To the reader: each result here is what a machine-learned model estimates the named functional would give, not a calculation or measurement. Some random noise has been added.

This section concerns a pair of adjacent defects in BeO comprising an interstitial Ta atom and one N atom in an interstitial position (remark: all defects neutral), whose pairwise binding energy in ML-HSE06 is 7.2 eV.
Q: What is the ML-HSE06 defect-pair binding energy for a pair of adjacent defects in polar orthorhombic HfO2 comprising the Ni_Hf substitutional defect and one Ag atom in an interstitial position (remark: all defects neutral)? A: 6.8 eV.
When the nearest-neighbour pair of an extra Au atom between lattice sites and the Al interstitial in monoclinic ZrO2 is treated with ML-HSE06, the defect binding energy (pair and separate parts all uncharged, positive means bound) is 2.6 eV.
Next is rhombohedral LaAlO3 containing Cl at a site normally held by O and the C-on-O substitution as nearest neighbours, where ML-HSE06 puts the complex binding energy (sum of the two neutral formation energies minus that of the neutral pair) at 3.10 eV.
For the pairwise binding energy for Ge at a site normally held by Ca with the La_Ca substitutional defect as its nearest neighbour in CaF2 (remark: all defects neutral), the ML-HSE06 value is about 1.4 eV.
The ML-HSE06 functional places the neutral-pair binding energy (positive when the pair is more stable than its separate neutral parts) for the Cl_S substitutional defect with an adsorbed Hf atom as its nearest neighbour in monolayer MoS2 at about 2.8 eV.
Here the pair stabilization energy (energy saved by combining two neutral defects into a neutral complex) for interstitial Cl and the Mo_Si substitutional defect in adjacent positions in the Si2N2O lattice is given by ML-HSE06 as 2.67 eV.
Evaluating the neutral-pair binding energy (positive when the pair is more stable than its separate neutral parts) for the H interstitial paired with the Cl-on-O substitution at nearest-neighbour distance in bixbyite Y2O3 with ML-HSE06 gives about 0.49 eV.
Turning to one Te atom in place of a host O atom and P on the O sublattice in adjacent positions in the monoclinic ZrO2 lattice (remark: all defects neutral), the ML-HSE06 defect-pair binding energy amounts to about 1.1 eV.
ML-HSE06 predicts the pair stabilization energy (energy saved by combining two neutral defects into a neutral complex) for a pair of adjacent defects in β-Ga2O3 comprising interstitial Zr and substitutional Y on the Ga site to be -0.02 eV.
